Surrogate-model predictions

{"formula": "sphalerite ZnSe", "case": "defect pair of a Se vacancy defect and a substitutional Al impurity at the Zn site", "xc": "ML-DFT-HSE06", "remark": "shallow levels aren't counted", "transition level above valence band (+3/+1) [eV]": 0.98}
{"formula": "zinc-blende InP", "sg": "F-43m", "case": "defect pair of F in an interstitial position and a substitutional Ga impurity at the P site", "xc": "ML-DFT-HSE06", "binding energy (positive if they attract) (Ga_P(0) + F_i(-1) → Ga_P–F_i(-1)) [eV]": 0.54}
{"formula": "α-Al2O3", "sg": "R-3c", "case": "interstitial F next to interstitial Li", "xc": "ML-predicted DFT-HSE06", "binding energy (positive if they attract) (between neutral defects) [eV]": 7.07}
{"formula": "monoclinic HfO2", "case": "migration of the As interstitial, +5 charge state", "xc": "ML-predicted DFT-r2SCAN", "migration barrier [eV]": 2.84}
{"formula": "wurtzite GaN", "sg": "P63mc", "case": "P on N's site next to interstitial Cu", "xc": "ML-DFT-HSE06", "binding energy (positive if they attract) (Fermi level at the conduction band's bottom) [eV]": 0.49}
{"formula": "2H-WS2", "sg": "P63/mmc", "case": "defect pair of F in an interstitial position and a substitutional Be impurity at the W site", "xc": "ML-estimated DFT-HSE06", "binding energy (positive if they attract) (between neutral defects) [eV]": 0.7}
{"formula": "4H-SiC", "case": "migration of the Re interstitial, neutral", "xc": "surrogate DFT-r2SCAN", "migration barrier [eV]": 1.97}
{"formula": "hexagonal La2O3", "case": "migration of the Bi interstitial, +5 charge state", "xc": "ML-estimated DFT-HSE06", "migration barrier [eV]": 1.98}
{"formula": "rutile SnO2", "sg": "P42/mnm", "case": "Ag on Sn's site next to interstitial vanadium (V, which isn't a vacancy)", "xc": "ML-predicted DFT-HSE06", "remark": "shallow levels aren't counted", "transition level above valence band (0/-1) [eV]": 2.59}
{"formula": "C", "sg": "Fd-3m", "case": "Ge on C's site next to interstitial Be", "xc": "surrogate DFT-HSE06", "binding energy (positive if they attract) (Fermi level at mid-gap) [eV]": -0.12}
{"formula": "2H-MoS2", "sg": "P63/mmc", "case": "defect pair of a substitutional Zn impurity at the Mo site and a substitutional Ti impurity at the Mo site", "xc": "estimated DFT-HSE06", "remark": "shallow levels aren't counted", "transition level above valence band (-1/-2) [eV]": 0.66}
{"formula": "zinc-blende ZnS", "case": "defect pair of a substitutional Mg impurity at the Zn site and a substitutional C impurity at the S site", "xc": "ML-estimated DFT-HSE06", "remark": "shallow levels aren't counted", "transition level above valence band (-1/-2) [eV]": 1.8}
{"formula": "wurtzite BeO", "sg": "P63mc", "case": "Fe on Be's site next to S on O's site", "xc": "ML-DFT-HSE06", "binding energy (positive if they attract) (Fermi level at mid-gap) [eV]": 0.65}
{"formula": "2H-WSe2", "case": "defect pair of a substitutional S impurity at the Se site and a substitutional Mg impurity at the W site", "xc": "ML-DFT-HSE06", "binding energy (positive if they attract) (Mg_W(-3) + S_Se(0) → Mg_W–S_Se(-3)) [eV]": 0.19}
{"formula": "h-BN", "sg": "P63/mmc", "case": "defect pair of Be in an interstitial position and a substitutional Ga impurity at the B site", "xc": "ML-predicted DFT-HSE06", "remark": "shallow levels aren't counted", "transition level above valence band (+2/+1) [eV]": 2.15}
{"formula": "zinc-blende ZnTe", "case": "migration of the Zr interstitial, +1 charge state", "xc": "ML-predicted DFT-r2SCAN", "migration barrier [eV]": 1.64}